{"compound": "Sr₂MgAs₂", "space_group": "#36", "system": "Se atom occupying an As lattice site (Se_{As})", "method": "ML-r2SCAN+rVV10 with HSE06 band edges", "remark": "further charges may be stable", "transition level above valence band (+1/0) [eV]": 1.81}
{"compound": "stannite Ag₂ZnSnS₄", "system": "O atom occupying a Sn lattice site (O_{Sn})", "method": "ML-HSE06", "remark": "further charges may be stable", "transition level above valence band (+1/0) [eV]": 0.43}
{"compound": "Ba₂SrBPS₃", "space_group": "#2", "system": "vacant S site (Va_{S})", "method": "ML-r2SCAN with HSE06 band edges", "remark": "further charges may be stable", "transition level above valence band (+1/0) [eV]": 1.64}
{"compound": "CaAgYS₃", "space_group": "#11", "system": "Y-on-Ca antisite (Y_{Ca})", "method": "ML-r2SCAN with HSE06 band edges", "remark": "further charges may be stable", "transition level above valence band (+1/0) [eV]": 1.76}
{"compound": "SrTiN2", "space_group": "P4/nmm", "system": "Mn on Ti's site", "method": "ML-r2SCAN with HSE06 band edges", "remark": "further charges may be stable", "transition level above valence band (+1/0) [eV]": 0.89}
{"compound": "La₅O₂NS₄", "space_group": "#12", "system": "F atom occupying an O lattice site (F_{O})", "method": "ML-r2SCAN with HSE06 band edges", "remark": "further charges may be stable", "transition level above valence band (+1/0) [eV]": 2.17}
{"compound": "AmNbO₄", "space_group": "#13", "system": "Cu in an interstitial position (Cuᵢ)", "method": "ML-HSE06", "remark": "further charges may be stable", "transition level above valence band (+1/0) [eV]": 2.63}
{"compound": "AgInS₂", "space_group": "#33", "system": "H in an interstitial position (Hᵢ)", "method": "ML-DD-RSH-CAM", "remark": "further charges may be stable", "transition level above valence band (+1/0) [eV]": 2.04}
{"compound": "LiBaAs", "space_group": "P-6m2", "system": "Mg on Li's site", "method": "ML-HSE06", "remark": "further charges may be stable", "transition level above valence band (+1/0) [eV]": 1.06}
{"compound": "Zn2Ti3O8", "space_group": "P4332", "system": "Co on Zn's site", "method": "ML-r2SCAN with HSE06 band edges", "remark": "further charges may be stable", "transition level above valence band (+1/0) [eV]": 2.01}
{"compound": "BiAsTe3", "space_group": "Pnma", "system": "Si on As's site", "method": "ML-HSE06", "remark": "further charges may be stable", "transition level above valence band (+1/0) [eV]": 0.51}
{"compound": "YMnO₃", "space_group": "#185", "system": "F atom occupying an O lattice site (F_{O})", "method": "ML-r2SCAN with HSE06 band edges", "remark": "further charges may be stable", "transition level above valence band (+1/0) [eV]": 2.27}